Estimates, from a fitted model

For each compound: ML-estimated fundamental gap [eV]; ML-estimated volume per atom [Å³]; ML-estimated formation enthalpy [eV/atom]; ML-estimated Debye temperature [K]; ML-estimated relative permittivity
BaIn0.02Ga1.98GeSe6 2.34, 26.8, -1.00, 212, 12.7
SrCdSnS4 2.63, 25.8, -1.13, 232, 10.5
B0.75In0.25As 1.49, 16.52, 0.01, 450, 12.0
Cs2NaSmBr6 5.11, 37.0, -2.17, 142, 7.8
Rb4Zr2PbCl14 3.90, 30.3, -2.11, 165, 10.7
Cs0.9Ag0.1F (space group Fm-3m) 5.87, 26.5, -2.66, 161, 8.1
Sn3MoO6 2.30, 16.58, -1.70, 230, 26.0
NbAl0.6Re0.4S4 0.96, 20.7, -1.01, 293, 14.8
CoSi1.2P0.8 (space group P2_1/c) 0.56, 12.83, -0.46, 601, 27.7
BaTi0.92Mo0.08S3 0.30, 22.9, -1.86, 281, 49.1
Na0.9In0.9Sn0.1Se2 2.50, 24.9, -0.92, 198, 16.8
RbCu2SnTe4 0.66, 31.5, -0.41, 165, 12.8
Sc4Nb2Tl4Ge2O17 3.30, 14.48, -2.61, 351, 28.0
Cu10Sr2Sb4S13 1.46, 20.2, -0.57, 255, 16.7
Sr2CoRu2O7 0.67, 12.36, -1.96, 364, 17.1
Bi0.04Lu1.96O3 5.36, 14.11, -3.85, 382, 12.7
SnO0.6Se0.4 (space group Pnma) 0.97, 21.5, -1.01, 228, 25.1
CsNiNO4 3.21, 15.92, -1.04, 242, 5.8
Y2Mn0.98Zn0.02NiO6 1.68, 10.84, -2.85, 487, 16.5
NaBF5 6.82, 13.18, -2.82, 253, 4.35
MoO5As0.3P0.7 (space group P4/n) 2.25, 12.63, -2.06, 422, 8.7
NaMgP 1.88, 21.4, -0.77, 432, 12.6
ErP2BiO8 4.41, 13.01, -2.65, 391, 16.5
Hg4P2I3 1.76, 29.7, -0.21, 115, 15.1
LiNdSiO4 6.75, 11.44, -3.35, 516, 12.4
Ba3.68Ca0.32In6O13 2.99, 15.24, -2.31, 336, 19.5
Br1.8Cl0.2Zn 5.10, 29.4, -1.18, 150, 6.3
KMgN 1.84, 16.91, -0.45, 439, 11.8
Na0.475K0.025Pb1.75GeS4 2.07, 24.7, -0.59, 195, 35.0
Cs2NaBi0.85Sb0.15Cl6 3.16, 31.9, -1.77, 172, 10.6
Cs2MgSb4S8 2.07, 28.3, -0.75, 181, 24.4
Sc0.2Y0.8N 1.52, 13.73, -1.99, 631, 65